Properties predicted by machine learning for possibly hypothetical materials:

ML-r2SCAN meta-GGA gives O6 Ti2 Zr1 (space group Pnnm, #58) a static permittivity of 123.